Wherever a method is named below, the value is a machine-learned estimate of what it would give, not a calculation or measurement. Some random noise has been added.

Within the surrogate r2SCAN approximation, the solute segregation energy (energy with the dopant at its preferred interface site less that with it in the semiconductor) for interstitial N at an interface site in the OsO2/SiGe(001) stack (remark: an idealized interface) takes the value -1.9 eV.
Going by surrogate r2SCAN, the segregation energy (energy change on moving the dopant from inside the semiconductor to its most stable interface site) for N on a host lattice site at the interface between Zr and Ge(111) (remark: an idealized interface) should be about -3.8 eV.
For the segregation energy (best interface site versus semiconductor bulk, negative values favour pile-up) of Zn substituting for Si at the interface of Si(111) with an overlayer of Pt (remark: an idealized interface), surrogate r2SCAN yields -1.9 eV.
Note that the surrogate r2SCAN segregation energy (dopant energy at the best interface site minus that inside the semiconductor) for the S_i defect at an interface site in the Zn/Si(110) stack (remark: an idealized interface) is about -4.0 eV.
Question: For amorphous Al2Hf2O7 on Si(001) with an interstitial Ti atom at the interface (remark: an idealized interface; a learned potential made the glass), what is the segregation energy (dopant energy at the best interface site minus that inside the semiconductor) in surrogate r2SCAN? Answer: -0.6 eV.
Modelling Sc5Si3 (Mn5Si3 type) on Si(111) with interstitial Pd at the interface (remark: an idealized interface) with surrogate r2SCAN, one finds that the segregation energy per dopant atom is about -1.7 eV.
We report the surrogate r2SCAN energy of segregation (dopant at the optimal interface site minus dopant in the semiconductor) for a single Se atom replacing Si located at the Si(001)/TiAl boundary (remark: an idealized interface) as -1.7 eV.
In the surrogate r2SCAN description of As at a site normally held by Si at the interface between Cr and Si(111) (remark: an idealized interface), the solute segregation energy (energy with the dopant at its preferred interface site less that with it in the semiconductor) is about -1.1 eV.
Based on surrogate r2SCAN, the segregation energy (dopant energy at the best interface site minus that inside the semiconductor) for the Ti interstitial placed at the amorphous Tb2O3-on-Si(001) interface (remark: an idealized interface; a learned potential made the glass) is estimated at -3.9 eV.
The value we adopt for the surrogate r2SCAN interfacial segregation energy (energy at the preferred interface site, taking the semiconductor interior as zero) of a single Mn interstitial at the buried interface of NiGe-covered Si(001) (remark: an idealized interface) is about -1.6 eV.
The segregation energy (dopant energy at the best interface site minus that inside the semiconductor) for a single W interstitial at the Si(110) face beneath a layer of Ni2Ge (Co2Si type) (remark: an idealized interface), according to surrogate r2SCAN, is -2.39 eV.
Surrogate r2SCAN | Bi on the Si sublattice at the interface that Si(001) forms with TiPt3 (remark: an idealized interface) | bulk-to-interface segregation energy | about -0.80 eV
Surrogate r2SCAN minimum segregation energy (interface minus semiconductor interior, at the most favourable site) for Cl at an interstitial site in the interfacial region of LaGe (relaxed from COD 7222537)/Si(110) (remark: an idealized interface): about -2.6 eV.
In surrogate r2SCAN, the segregation energy (negative when the best interface site is more stable than a site inside the semiconductor) associated with an interface between Cr and SiGe(110) containing an extra Ta atom between lattice sites (remark: an idealized interface) is -2.79 eV.
Q: What is the surrogate r2SCAN best-site segregation energy (interface minus semiconductor interior) for interstitial Au sitting between the Ag film and the Ge(001) surface (remark: an idealized interface)? A: -2.0 eV.
